{"formula": "Pbca PdS2(001) on P41212 TeO2(101)", "xc": "ML-r²SCAN+rVV10 with HSE06 band edges", "VBO (PdS₂ − TeO₂) [eV]": 1.73}
{"formula": "Mg₄Zr₈Ti₃Zn₉", "sg": "C2, No. 5", "xc": "ML-r²SCAN", "heat of formation [eV atom⁻¹]": -0.20}
{"formula": "SiSrZrAlON glass (17.5 at.% Si, 15.3 at.% Sr, 7.9 at.% Zr, 3.1 at.% Al, 28.2 at.% O and 28.2 at.% N)", "xc": "ML-r²SCAN+rVV10", "remark": "a learned potential made the glass", "Young modulus [GPa]": 97}
{"formula": "ThSc₅CuNi₂C₆", "sg": "P312, No. 149", "xc": "ML-r²SCAN", "compression modulus [GPa]": 143}
{"formula": "MoN on Si(001), with segregated Au", "xc": "ML-r²SCAN", "interface energy E_int [J/m^2]": -2.46}
{"formula": "La₂CdS₄", "sg": "I4̄2d, No. 122", "xc": "ML-G0W0 with spin-orbit coupling", "estimated bandgap [eV]": 3.06}
{"formula": "Sr₂PuZrO₆", "sg": "C2/m, No. 12", "xc": "ML-r²SCAN", "electron effective mass m* [m0]": 9.3}
{"formula": "In₈GeP₆Te", "sg": "F4̄3m, No. 216", "xc": "ML-r²SCAN", "compression modulus [GPa]": 59}